Machine-learning estimates, not calculations

Calculations on Pm-3m LaZn(100) on Pm-3n W(111) with surrogate r²SCAN+rVV10 yield a work of separation of 4.08 J m-2.
With surrogate r²SCAN+rVV10, we obtain for Fd-3m LuRh2(111) on F-43m InAs(100) (remark: this method failed a lab check: work of separation) a work of separation of 2.57 J m-2.
Calculations on MnGa(001) [P4/mmm] with a Nb3Al2C(100) [P4_132] overlayer with surrogate r²SCAN+rVV10 yield a work of separation of 3.8 J m-2.
Calculations on Fm-3m Ir(110) on P42/mbc SeO2(100) with surrogate r²SCAN+rVV10 (remark: this method failed a lab check: work of separation) yield a work of separation of 1.27 J m-2.
With surrogate r²SCAN+rVV10, we obtain for P6/mmm MgB2(10-11) on Pnnm CuSe2(010) a work of separation of 1.8 J m-2.
With surrogate r²SCAN+rVV10, we obtain for R-3 Y6WO12(10-11) on R-3m KNdS2(10-11) a work of separation of 1.1 J m-2.
Calculations on CsF(100) [Fm-3m] with a RbPrSe2(10-11) [R-3m] overlayer with surrogate r²SCAN+rVV10 yield a work of separation of 0.23 J m-2.
Calculations on Ca2V2O7(001) [P-1] with a SrSn(010) [Cmcm] overlayer with surrogate r²SCAN+rVV10 (remark: this method failed a lab check: work of separation) yield a work of separation of 1.19 J m-2.
With surrogate r²SCAN+rVV10, we obtain for MgV2O6(001) [C2/m] with a V2C(010) [Pbcn] overlayer (remark: this method failed a lab check: work of separation) a work of separation of 2.51 J m-2.
Calculations on GaF3(01-12) [R-3c] with a Cs2P3(001) [Fmmm] overlayer with surrogate r²SCAN+rVV10 yield a work of separation of 0.64 J m-2.
Calculations on La10Si8O3(10-10) [P6/mmm] with a LiPd(0001) [P-6m2] overlayer with surrogate r²SCAN+rVV10 yield a work of separation of 2.77 J m-2.
With surrogate r²SCAN+rVV10, we obtain for Pt(001)/β-gallia-type Ga2O3(100) (remark: this method failed a lab check: a work of adhesion's change between two substrates) a work of separation of 0.93 J m-2.